Values estimated by a neural network for known or invented materials (not calculations)

1. ordered Ba0.5Ca0.5CdSiTe4 in I222, orthorhombic: ML-r2SCAN+rVV10 and HSE06 electronic permittivity 7.53
2. Be1 Br4 Na2 in Pnma, orthorhombic: ML-r2SCAN and r2SCAN+rVV10 electronic permittivity 2.77
3. O5 Sb2 Si1 in Ima2, orthorhombic: ML-HSE06 hybrid DFT electronic permittivity 3.59
4. Zn3H24C19O7 in Cmc2_1, orthorhombic: ML-r2SCAN meta-GGA electronic permittivity by r2SCAN 2.56
5. Gd9 La7 O40 Si8 in P1, triclinic: ML-r2SCAN meta-GGA electronic permittivity 3.71
6. F5 Rb1 Zr1 in P2_1/c, monoclinic: ML-PBE0 electronic permittivity 2.15
7. ordered Mg0.5Zn0.5Te in I-42d, tetragonal: ML-HSE06 hybrid DFT electronic permittivity 6.04
8. Cr3 Cs2 Se4 in C2/m, monoclinic: ML-HSE06 hybrid DFT electronic permittivity 5.41
9. ordered In0.2Al0.8As in C2, monoclinic: ML-r2SCAN meta-GGA electronic permittivity 8.8
10. Co1 O6 Ra2 U1 in P6_3/mmc, hexagonal: ML-PBEsol+U electronic permittivity 5.13
11. Ca3CdTe4 in Cmmm: ML-HSE06 hybrid DFT electronic permittivity 6.78
12. Bi2 O6 Sc1 Y1 in P2_1/c, monoclinic: ML-r2SCAN meta-GGA electronic permittivity 5.63